Machine-learning estimates, not calculations

## film of rhombohedral PtTe (0001) on hexagonal Nb₃S₄ (101̄0)
estimated r²SCAN+rVV10 results
work of separation: 1.18 J/m²

## film of cubic Laves phase YNi₂ (110) on Pu2C3-type Y₂C₃ (110)
estimated r²SCAN+rVV10 results
work of separation: 2.85 J/m²

## film of tetragonal RbAlF₄ (100) on orthorhombic TcP₃ (100)
estimated r²SCAN+rVV10 results
work of separation: 0.46 J/m²

## film of cubic ZnAl₂O₄ (110) on orthorhombic perovskite YScO₃ (100)
estimated r²SCAN+rVV10 results
work of separation: 2.98 J/m²

## film of hexagonal AlN (112̄0) on Nowotny–Juza LiZnN (110)
estimated r²SCAN+rVV10 results
work of separation: 1.42 J/m²

## film of tetragonal Zr₅Te₄ (100) on cubic LuS (100)
estimated r²SCAN+rVV10 results
work of separation: 0.6 J/m²

## Pa-3 PdAs2(111) on Fm-3m Co2MnSn(111)
estimated r²SCAN+rVV10 results
work of separation: 3.37 J/m²

## Fm-3m Rb2Se(110) on Pmc21 AlInN2(100) [wurtzite (11-20)]
estimated r²SCAN+rVV10 results
work of separation: 0.74 J/m²

## film of monoclinic Ni₃Sn₄ (100) on cubic GaAs (100)
estimated r²SCAN+rVV10 results
remark: this method failed a lab check: work of separation
work of separation: 1.77 J/m²

## film of orthorhombic Ti₆Ge₅ (010) on cubic Cs₂TeBr₆ (100)
estimated r²SCAN+rVV10 results
remark: this method failed a lab check: work of separation
work of separation: 0.43 J/m²

## film of orthorhombic RuB₂ (001) on tetragonal Ti₅Si₄ (001)
estimated r²SCAN+rVV10 results
work of separation: 4.62 J/m²

## CuZn (110)/Ni₂Si (100) interface
estimated r²SCAN+rVV10 results
remark: this method has passed no lab check, and failed one on pairs that react
work of separation: 3.03 J/m²

## film of orthorhombic Ir₂Si (010) on monoclinic Ba₂TiO₄ (101̄)
estimated r²SCAN+rVV10 results
remark: this method failed a lab check: work of separation
work of separation: 1.22 J/m²

## film of α-W (110) on rhombohedral Bi (011̄5)
estimated r²SCAN+rVV10 results
work of separation: 2.35 J/m²

## film of hexagonal Ti (101̄1) on cubic CaSe (100)
estimated r²SCAN+rVV10 results
remark: this method failed a lab check: work of separation
work of separation: 1.23 J/m²

## film of CsCl-type HoMg (110) on cubic Fe₄N (110)
estimated r²SCAN+rVV10 results
work of separation: 3.62 J/m²

## film of tetragonal YSi₂ (001) on hexagonal Zr (101̄1)
estimated r²SCAN+rVV10 results
work of separation: 3.65 J/m²

## film of SiC (110) [F4̄3m] on rhombohedral LiRhO₂ (101̄4)
estimated r²SCAN+rVV10 results
work of separation: 3.66 J/m²

## film of orthorhombic TiSi (001) on α-Ta (110)
estimated r²SCAN+rVV10 results
work of separation: 3.83 J/m²

## Zn (0001)/Sr-terminated SrHfO₃ (101) interface
estimated r²SCAN+rVV10 results
remark: this method failed a lab check: a work of adhesion's change between two substrates
work of separation: 0.91 J/m²

## C2/m Ta2Te3(20-1) on Fm-3m Li2S(111)
estimated r²SCAN+rVV10 results
remark: this method failed a lab check: work of separation
work of separation: 0.31 J/m²

## film of tetragonal Ti₅Te₄ (100) on cubic BaF₂ (110)
estimated r²SCAN+rVV10 results
remark: this method failed a lab check: work of separation
work of separation: 0.16 J/m²

## film of orthorhombic Y₃Ge₄ (001) on rhombohedral Bi₂GeTe₄ (0001)
estimated r²SCAN+rVV10 results
remark: this method failed a lab check: work of separation
work of separation: 0.95 J/m²

## P6/mmm TaB2(10-12) on Pm-3m NdZn(110)
estimated r²SCAN+rVV10 results
work of separation: 3.19 J/m²

## film of monoclinic V₂O₅ (001) on monoclinic Ga₂S₃ (010)
estimated r²SCAN+rVV10 results
work of separation: 0.45 J/m²

## film of tetragonal TiGa₃ (101) on cubic Cs₂PtCl₆ (110)
estimated r²SCAN+rVV10 results
remark: this method failed a lab check: work of separation
work of separation: 0.96 J/m²

## film of cementite-type Cr₃C (010) on α-Ga (001)
estimated r²SCAN+rVV10 results
work of separation: 3.94 J/m²

## film of cubic ScPt (110) on hexagonal AlN (101̄0)
estimated r²SCAN+rVV10 results
remark: this method failed a lab check: work of separation
work of separation: 2 J/m²

## film of cubic YbHg (111) on cubic CdSe (100)
estimated r²SCAN+rVV10 results
remark: this method failed a lab check: work of separation
work of separation: 1.79 J/m²

## film of monoclinic NbTe₂ (201̄) on wurtzite-derived Zn₂PN₃ (100)
estimated r²SCAN+rVV10 results
remark: this method failed a lab check: work of separation
work of separation: 0.47 J/m²

## Fm-3m BaS(100) on I4/mmm SrO2(001)
estimated r²SCAN+rVV10 results
work of separation: 0.52 J/m²

## film of hexagonal ZrB₂ (0001) on cubic Laves phase ScNi₂ (111)
estimated r²SCAN+rVV10 results
work of separation: 5.08 J/m²